Estimated by a model fitted to DFT

Within ML-predicted r²SCAN+rVV10, Na$_2$S(111) with a CaAg(111) overlayer (remark: this method failed a lab check: work of separation) is found to have a work of separation of 0.54 J/m².